1. Mn2CoRh2Se6 (I4/mmm): ML-r2SCAN+rVV10 net magnetization 0.01 T
2. Ti$_3$Ta$_2$C$_5$ (C2/m, No. 12): ML-DFT (r2SCAN) λ$_{dip}$ (reflectance) 669 nm
3. Al$_2$Cu$_4$Ga$_3$ (C2/m, No. 12): ML-DFT (r2SCAN) ε$_2$^inter(3 eV) 16
4. NaYGe (P6$_3$/mmc, No. 194): ML-DFT (r2SCAN) imaginary relative permittivity (2nk) at 633 nm 19